Learned estimates of DFT results for real and hypothetical materials

* SrBi2Nb2O9 in Cmc21, Cl on O's site, in the growth that favours it most: ML-r2SCAN with HSE06 band edges (remark: further charges may be stable) formation energy with Fermi level in mid gap 1.0 eV
* intermetallic Zn₁₀Cu₄Pd₄Au₃ in #71: ML-r²SCAN predicted band gap 0.0 eV
* melt-quenched amorphous Si₀.₅₅Te₀.₄₂Sb₀.₀₃: an ML model of a learned potential density 4.1 g/cm³
* La₆Mg₂CuCo₇O₂₄ in #1: ML-r2SCAN+U predicted band gap 0.1 eV
* BaHPO₃·2H₂O in #19: ML-r²SCAN hole mass 10 m_e
* Al₂Ga₆NiHg₆S₁₉ in #3: ML-r2SCAN+rVV10 and PBEsol+U electronic permittivity 7.3
* DyGaSiO₅ in #70: ML-r²SCAN electronic permittivity 3.4
* trigonal NiTe₂(0001)/tetragonal Bi₂O₂Se(112) stack: ML-r2SCAN+rVV10 (remark: this method failed a lab check) work of separation 0.4 J/m²
* V₃Ru₃Os₂CuSn in #160: ML-r²SCAN energy of formation -0.2 eV per atom
* crystalline HfMoC2 on amorphous Al2O3: ML-r²SCAN (remark: a learned potential made the glass) unrelaxed work of separation 1.4 J/m²
* monolayer BiOI/NiSi₂(111) interface: ML-r2SCAN+rVV10 with HSE06 band edges (remark: this method failed a lab check) electron barrier -0.2 eV
* monolayer PbI₂/VTe₂ interface: ML-r2SCAN+rVV10 unrelaxed work of separation 0.2 J/m²
* Y₄Si₂O₇S₃ in #141, substitutional vanadium on the yttrium site: ML-HSE (remark: further charges may be stable) transition level above valence band (+1/0) 0.3 eV
* wurtzite-structured GaN(10−10) covered by RuAl(110): ML-r2SCAN+rVV10 with HSE06 band edges electron barrier 1.4 eV
* intermetallic W₆Cr₅Co in #71, (011) facet: ML-r²SCAN surface energy 3.4 J/m²
* barium bismuth fluoride BaBi₂F₁₂ in #1: ML-HSE predicted band gap 4.6 eV
* MgS0.4375Te0.5625/Cd0.3125Mg0.6875Se0.625Te0.375 on GaSb(001): ML-HSE06 with spin–orbit coupling (remark: this method failed a lab check) electron barrier from the first layer into the second -0.6 eV
* melt-quenched amorphous Si₀.₄₄Se₀.₃₇Sb₀.₁₅Te₀.₀₄: ML-r2SCAN+rVV10 (remark: a learned potential made the glass) formation energy -0.1 eV/atom
* Pt₂CS₂O in #19: ML-r²SCAN shear modulus 25 GPa
* Rb16SnPb7F48 in C2/m: ML-r²SCAN hole mass 28 m_e
* HfGa₃/InGaP₂(001) metal-semiconductor junction: ML-r²SCAN interface energy 0.6 J/m²
* Al-terminated 211 MAX-structured V₂AlC(0001) covered by TiN(001): ML-r2SCAN+rVV10 (remark: this method failed a lab check) work of separation 1.6 J/m²
* intermetallic CaPdCu in #74: ML-r²SCAN bulk modulus 91 GPa
* titanium indium iridium germanide TiInIrGe in #216: ML-r²SCAN mean electron mass 1.1 electron masses